A fitted model's guesses for known or invented materials

We ran ML-r2SCAN on Ca$_{2}$TiZn$_{5}$Ga$_{5}$Cu$_{2}$Ni (Imm2) and found that its plasmonic quality −ε1/ε2 at 633 nm is 0.2.